Surrogate-model predictions

TiSi2(021) [Cmcm]/cubic Cu3Au(110) interface
functional: ML-estimated r2SCAN+rVV10
work of separation: 3.1 J/m²

Mg(0001) on top of MgWO4(−111) (wolframite structure)
functional: ML-estimated r2SCAN+rVV10
remark: this method failed a lab check: a work of adhesion's change between two substrates
work of separation: 1.1 J/m²

In(101) on top of YTaO4(−111) (M′-fergusonite structure)
functional: ML-estimated r2SCAN+rVV10
remark: this method failed a lab check: a work of adhesion's change between two substrates
work of separation: 0.5 J/m²

cubic BaSnO3(110)/tetragonal AlInAs2(112) [zincblende (110)] interface
functional: ML-estimated r2SCAN+rVV10
work of separation: 1.6 J/m²